Compound  Symmetry  System  Method  Remark  Result
LaSbP2  Cm, #8  -  ML-HSE06  -  predicted band gap 0.0 eV
amorphous SiO2/HfO2 with an oxide layer of 75% Ta and 25% Sr  -  -  ML-r²SCAN  a learned potential made the glass; this method failed a lab check; the HfO2 is largely crystalline  Vth change -0.44 V
AgSb2Te3Cl  P2_1/m, #11  (010) facet  an ML model of the study of adsorption in HSE06 (starting from r²SCAN+rVV10's structures)  -  HSE06 adsorption energy of CO -0.1 eV
La0.7Al0.3O1.5 gate dielectric on 1L molybdenum diselenide  -  -  ML-r²SCAN with hybrid band edges  a learned potential made the glass; this method failed a lab check  electron tunneling barrier 3.2 eV
Mn2GeTe2F2  P3_1, #144  temp. 300 K  ML-r²SCAN  -  lattice thermal conductivity κ_pure of isotopically pure material 1.0 W/m·K
CdTe/Cd0.375Mg0.625Te on MgTe(001)  -  -  ML-HSE06 + SOC  this method failed a lab check  conduction-band offset (second layer minus the first layer) 0.6 eV
PbCd7Zn8S16  P1, #1  -  ML-r²SCANh  -  E_form -0.9 eV per atom
SnSi2P4  I-42m  -  ML-r²SCAN  -  rigidity modulus 41 GPa
Zn3As2  P4_2/nmc, #137  (101) facet  ML-r²SCAN  -  IP 4.5 eV
CdS0.5625Te0.4375/Ga0.75Al0.25As on GaSb(001)  -  -  ML-HSE06 + SOC  this method failed a lab check  conduction-band offset (second layer minus the first layer) 0.0 eV
In(101) on Ca-ended CaSnO3(010) (orthorhombic perovskite structure)  -  -  ML-r²SCAN+rVV10  this method failed a lab check  work of separation W_sep 0.7 J/m2
Ru2B3(10-10) on top of ditellurium pentoxide (001), coincidence cell 3  -  -  ML-r²SCAN+rVV10  this method failed a lab check  work of separation W_sep 2.0 J/m2
Na2AlSO4F3  P-1, #2  -  ML-r²SCAN  without LO-TO splitting  highest optical phonon frequency at Γ 1178 cm^-1
Al3SnBi5  P31m  (0001) surface  ML-RPBE  -  N adsorption energy (RPBE) 0.8 eV
holmium arsenide (100) on top of zirconium monosilicide (010)  -  -  ML-r²SCAN+rVV10  this method failed a lab check  work of separation W_sep 1.4 J/m2
Fm-3m KF(100) on I-42m Cu2CdGeSe4(001)  -  -  ML-r²SCAN+rVV10 with HSE06 band edges  -  valence-band offset (film minus the substrate) -3.9 eV
KLiGdTaO5  P4/nmm, #129  V(K)×, K-rich  ML-r²SCAN  -  ΔEf 4.0 eV
Pr2OsO6  P2_1/c, #14  (10-2) facet  ML-r²SCAN+rVV10  4f levels left out  IP 5.4 eV
Pm-3m Cu3Au(111) on Fm-3m Cu(110), fit 3  -  -  ML-r²SCAN+rVV10  this method failed a lab check  work of separation W_sep 3.2 J/m2
Sc3Ni4Hg  R-3m, #166  (10-17) facet  ML-r²SCAN  -  E_surf 1.5 J/m2
Ca2Tb2Se5  P-3m1, #164  (10-12) facet, from the bulk band edges  ML-r²SCAN+rVV10  4f levels left out  IP 5.2 eV
RhAsTe  Pca2_1, #29  -  ML-r²SCAN  -  hole mass 0.4 m₀
melt-quenched amorphous Al0.44Fe0.36B0.15C0.05  -  -  ML-r²SCAN  a learned potential made the glass  mass density 4.8 g/cm3
Sr2MnAl2Te2SeS3  P-1  -  ML-HSEsol  -  static εr 11